All values below are estimates from a machine-learned model of what the named method would give, not calculations or measurements. Some random noise has been added.

Next is chlorine replacing arsenic neighboring a boron-site vacancy in cubic boron arsenide, where ML-estimated HSE puts the E_bind (neutral defects, positive if bound) at 3.0 eV.
Turning to amorphous Ba$_{0.8}$La$_{0.2}$O$_{1.1}$ on Si(100) with the fluorine interstitial at the interface (remark: an idealized interface; a learned potential made the glass), the ML-estimated r²SCAN segregation energy (negative when the best interface site is more stable than a site inside the semiconductor) amounts to -3.5 eV.
Using ML-estimated HSE, we find that the binding energy (positive if they attract) (between neutral defects) for the $\mathrm{Mo_{Si}}$–$\mathrm{Cr_{Si}}$ center in elemental silicon is 1.95 eV.
As for the Os(0001)/C-terminated WC(0001) (tungsten carbide type) interface after the addition of 4.6 nitrogen atoms per square nanometre (remark: this method has passed no lab check, and failed one on pairs that react), the work of separation with ML-estimated r²SCAN+rVV10 comes out at 4.5 J/m^2.
Modelling the Co_i defect placed at the Fe$_3$Si (D03)-on-Si(111) interface (remark: an idealized interface) with ML-estimated r²SCAN, one finds that the dopant segregation energy (positive if the dopant prefers the semiconductor interior to every interface site) is -3.3 eV.
If you need the interfacial segregation energy (energy at the preferred interface site, taking the semiconductor interior as zero) for the nickel interstitial at the V$_3$Sn/Si(111) interface (remark: an idealized interface), ML-estimated r²SCAN gives -1.66 eV.
ML-estimated r²SCAN predicts the interface segregation energy (referenced to the dopant inside the semiconductor, negative if the best interface site attracts it) for LaTe on SiGe(100) with the As_Si substitutional defect at the interface (remark: an idealized interface) to be about -1.0 eV.
For Au(001) in contact with Hf-terminated SrHfO$_3$(101) (orthorhombic perovskite type) across an interface containing 1.5 oxygen atoms per square nanometre (remark: this method failed a lab check: a work of adhesion's change between two substrates), the relaxed work of separation at the ML-estimated r²SCAN+rVV10 level of theory is 1.6 J/m^2.
